# Predictions of a model fitted to DFT for known or invented materials (not first-principles results)

Compound; Theory; Remark; Result
a-Mg0.8Si0.2O1.2/ML WS2 stack; ML-r²SCAN with hybrid band edges; "a learned potential made the glass; this method failed a lab check"; conduction band offset ΔEc (positive if lower in WS2) 2.81 eV
a-Hf0.8Si0.2O2/ML WSe2 stack; ML-r²SCAN with hybrid band edges; "a learned potential made the glass; this method failed a lab check"; conduction band offset ΔEc (positive if lower in WSe2) 1.56 eV